Estimates from a network trained on simulations:

According to ML-r2SCAN meta-GGA, Be<sub>35</sub>IrO<sub>36</sub> in P3m1, No. 156 has a formation energy of -2.83 eV per atom. At the ML-r2SCAN meta-GGA level, Sr<sub>3</sub>Ga<sub>4</sub>P<sub>3</sub>N<sub>3</sub> in P-1, No. 2 shows a formation energy of -0.86 eV per atom. At the ML-r2SCAN meta-GGA level, La7Ge6 in Pnma shows a formation energy of -0.94 eV per atom. At the ML-r2SCAN+rVV10 level, La2SbO5 in Immm shows a formation energy of -2.86 eV per atom. At the ML-r2SCAN+rVV10 level, Sn2W2O7 in Ibam shows a formation energy of -1.92 eV per atom. At the ML-r2SCAN+rVV10 level, KCs<sub>2</sub>InCl<sub>6</sub> in R-3, No. 148 shows a formation energy of -2.06 eV per atom. At the ML-r2SCAN meta-GGA level, Zr<sub>3</sub>C<sub>2</sub>Cd in Immm, No. 71 shows a formation energy of -0.73 eV per atom. At the ML-r2SCAN+rVV10 level, Sc2GeS in R-3m shows a formation energy of -1.52 eV per atom.